Estimates from a network trained on simulations for materials that may not exist (not first-principles results).

## trigonal AlGaBiPdAu<sub>3</sub>O<sub>11</sub> in P3m1
ML-DFT-HSE06 results
high-frequency relative permittivity: 6.01

## tetragonal La<sub>2</sub>YTiAg<sub>3</sub>S<sub>8</sub> in I4<sub>1</sub>/a
ML-r2SCANh results
high-frequency relative permittivity: 7.88

## rhombohedral Hg<sub>3</sub>(BS<sub>3</sub>)<sub>2</sub> in R-3c
ML-DFT-HSE06 results
high-frequency relative permittivity: 5.44

## monoclinic Zr<sub>3</sub>Sc<sub>3</sub>AsO<sub>9</sub> in C2/c
ML-DFT-r2SCAN results
ε<sub>elec</sub> from r2SCAN: 6.03

## KBaCuSnSe4 in I222
ML-DFT-HSE06 results
high-frequency relative permittivity: 5.53

## monoclinic Ca<sub>3</sub>Ti<sub>5</sub>Zn<sub>4</sub>Te<sub>3</sub>O<sub>26</sub> in P2
ML-DFT-r2SCAN results
ε<sub>elec</sub> from r2SCAN: 4.41

## barium scandium ruthenium oxide Ba2ScRuO6 in Fm-3m
ML-DFT-HSE06 results
high-frequency relative permittivity: 5.47

## tetragonal Sr<sub>4</sub>Sb<sub>2</sub>Se in I-42d
ML-DFT-r2SCAN results
ε<sub>elec</sub> from r2SCAN: 7.70

## orthorhombic Rb<sub>16</sub>Hg<sub>7</sub>NiF<sub>32</sub> in Pmmm
ML-DFT-HSE06 results
high-frequency relative permittivity: 2.23

## monoclinic NaBS<sub>2</sub>O<sub>8</sub> in P2/c
ML-DFT-r2SCAN results
high-frequency relative permittivity: 2.30

## monoclinic IrPSe in C2
ML-DFT-r2SCAN results
high-frequency relative permittivity: 15.0

## LuAlO2F2 in C2/c
ML-DFT-r2SCAN results
high-frequency relative permittivity: 2.97

## triclinic KYC<sub>3</sub> in P1
ML-DFT-HSE06 results
high-frequency relative permittivity: 5.38

## orthorhombic Pa<sub>2</sub>As<sub>2</sub>Se<sub>5</sub>O<sub>5</sub> in Ama2
ML-DFT-HSE06 results
high-frequency relative permittivity: 5.87

## rhombohedral Al<sub>4</sub>GaAs<sub>3</sub>P<sub>2</sub> in R3
ML-DFT-r2SCAN results
ε<sub>elec</sub> from r2SCAN: 8.3

## orthorhombic CuTaSe<sub>3</sub> in Pnma
ML-HSEsol results
high-frequency relative permittivity: 10.9

## monoclinic MgBeSe<sub>2</sub> in Pm
ML-DFT-HSE06 results
high-frequency relative permittivity: 4.82

## rhombohedral Mg<sub>2</sub>P<sub>2</sub>Se<sub>6</sub> in R-3
ML-r2SCAN and r2SCAN+rVV10 results
high-frequency relative permittivity: 6.02

## rhombohedral AlBTe<sub>3</sub>O<sub>12</sub> in R-3c
ML-DFT-r2SCAN results
ε<sub>elec</sub> from r2SCAN: 3.62

## monoclinic YTiInNiO<sub>6</sub> in P2<sub>1</sub>/m
ML-HSE06, on the structure from r2SCAN+U results
optical dielectric constant ε<sub>∞</sub> calculated with HSE06: 4.60

## triclinic Al<sub>2</sub>BiIrO<sub>8</sub> in P-1
ML-DFT-HSE06 results
high-frequency relative permittivity: 6.25

## ZnSeO4 in Pmn21
ML-DFT-HSE06 results
high-frequency relative permittivity: 3.14

## rhombohedral Zn<sub>3</sub>Be<sub>10</sub>S<sub>13</sub> in R-3c
ML-DFT-HSE06 results
high-frequency relative permittivity: 4.93

## tetragonal Mg<sub>2</sub>TeSe in P-4m2
ML-DFT-r2SCAN results
ε<sub>elec</sub> from r2SCAN: 4.67

## monoclinic SrCa<sub>3</sub>Al<sub>4</sub>O<sub>16</sub> in P2<sub>1</sub>/m
ML-DFT-HSE06 results
high-frequency relative permittivity: 2.73

## monoclinic Na<sub>2</sub>Li<sub>2</sub>ScMnCo<sub>2</sub>O<sub>8</sub> in P2<sub>1</sub>
ML-DFT-HSE06 results
high-frequency relative permittivity: 4.14

## monoclinic SrCa<sub>3</sub>WO<sub>9</sub> in Cm
ML-DFT-r2SCAN results
ε<sub>elec</sub> from r2SCAN: 3.61

## monoclinic MnAl<sub>2</sub>Se<sub>2</sub>S<sub>2</sub> in C2
ML-r2SCAN and HSE06 results
high-frequency relative permittivity: 4.89

## monoclinic Bi<sub>2</sub>NiO<sub>4</sub> in C2/m
ML-DFT-HSE06 results
high-frequency relative permittivity: 5.61

## orthorhombic Sr<sub>4</sub>Sn<sub>2</sub>Se<sub>9</sub> in Pbam
ML-HSE06, on the structure from r2SCAN+rVV10 results
optical dielectric constant ε<sub>∞</sub> calculated with HSE06: 6.69

## rhombohedral K<sub>4</sub>La<sub>3</sub>BiO<sub>8</sub> in R-3m
ML-DFT-r2SCAN results
ε<sub>elec</sub> from r2SCAN: 3.87

## trigonal ScCaInO<sub>6</sub> in P-31c
ML-r2SCAN+U and HSE06 results
high-frequency relative permittivity: 3.56